ML-r²SCAN+rVV10 predicts that ML GaS in contact with VS$_2$ has a work of separation without relaxation of 0.26 J/m^2.
ML-r2SCAN predicts that the (0001) ZrCdTe$_2$ surface (space group P$\bar{3}$m1) has an electron work function of 3.92 eV.
ML-r²SCAN+rVV10 gives a-GeSbSe (atomic ratio Ge:Sb:Se = 23:30:47) (remark: a learned potential made the glass) an elastic modulus (E) of 24.8 GPa.
ML-r²SCAN+rVV10 gives ML h-BN in contact with NbS$_2$ a work of separation without relaxation of 0.29 J/m^2.
ML-HSE06 + spin-orbit coupling predicts that the Hg$_{0.6875}$Mg$_{0.3125}$Te/Hg$_{0.625}$Cd$_{0.375}$Te heterojunction grown on GaSb(001) (remark: this method failed a lab check) has a conduction band lineup (Hg$_{0.625}$Cd$_{0.375}$Te measured from Hg$_{0.6875}$Mg$_{0.3125}$Te) of -0.20 eV.
ML-r2SCAN gives Pd$_5$Ti$_4$Sb$_4$ (space group R3m) a ħω_p of 0.98 eV.
an ML model of the study of adsorption in HSE06 (starting from r²SCAN+rVV10's structures) gives the (110) surface of AgAlS2 (space group I-42d) an E$_{ads}$(C) from HSE06 of 4.59 eV.
ML-r²SCAN+rVV10 gives BiCl2F (space group Immm) an effective mass of electrons of 0.51 mₑ.
ML-r²SCAN+rVV10 gives F-43m GaN(110) on I-42m Cu2HgSiTe4(110) (remark: this method failed a lab check) a work of separation W$_{sep}$ of 0.82 J/m^2.
ML-r²SCAN+rVV10 gives ML MoSSe (Se side down) in contact with RhTe$_2$ a work of separation without relaxation of 0.32 J/m^2.
ML-r2SCAN predicts that TiMnMgS$_4$ (space group Imma) has an estimated E$_{gap}$ of 0.00 eV.
ML-RPBE predicts that the (021) Ni$_{15}$NbP$_7$ surface (space group Pm) has a DFT-RPBE CO adsorption energy of -1.59 eV.
ML-r²SCAN+U gives CoCrSrCsF$_7$ (space group I4/mcm) an effective mass of electrons of 8.0 mₑ.
ML-r²SCAN+rVV10 predicts that the (111) surface of Ti2RePt (space group Fm-3m) has an electron work function of 4.02 eV.
ML-r2SCAN predicts that Hg2Ni2OF6 (space group Fd-3m) (remark: without LO-TO splitting) has a top zone-centre optical mode of 514 1/cm.
ML-r2SCAN gives AgCa on an a-HfSiO$_4$ substrate (remark: a learned potential made the glass) an ideal work of separation with unrelaxed surfaces of 2.12 J/m^2.
ML-HSE06 + spin-orbit coupling predicts that the GaAs/Si$_{0.25}$Ge$_{0.75}$ heterojunction grown on Si$_{0.15625}$Ge$_{0.84375}$(001) (remark: this method failed a lab check) has a conduction band lineup (Si$_{0.25}$Ge$_{0.75}$ measured from GaAs) of 0.00 eV.
ML-HSE06 predicts that Se$_\text{P}$ in AlTmP$_6$ (space group R32) (remark: further charges may be stable; 4f levels left out) has a charge-state transition level (+/0) referenced to the VBM of 0.98 eV.
ML-r²SCAN+rVV10 predicts that a-Si$_{30.2}$Ca$_{11.2}$O$_{32.8}$N$_{25.8}$ (remark: a learned potential made the glass) has an elastic modulus (E) of 117 GPa.
ML-r²SCAN+U gives PtNiSrO$_4$ (space group Imma) (at 300 K) a lattice thermal conductivity κ$_l$ in the absence of isotopic disorder of 7.8 W/(m K).
ML-r²SCAN+rVV10 gives bilayer PbS$_2$ (remark: this method failed a lab check) an ideal work of separation of 0.324 J/m^2.
ML-r²SCAN+rVV10 gives BeCSe$_2$ (space group I$\bar{4}$2d) (temperature: 300) a r2SCAN-BTE orientationally averaged lattice thermal conductivity at room temperature in the isotopically pure limit of 39 W/(m K).
ML-r2SCAN gives FeTaB metallic glass (atomic ratio Fe:Ta:B = 72:6:22) (remark: a learned potential made the glass; the modulus is about 15% above a fully relaxed glass's) an elastic modulus (E) of 180 GPa.
ML-r2SCAN gives WSi2 on Ge(110) an interface energy E$_{int}$ of 1.78 J/m^2.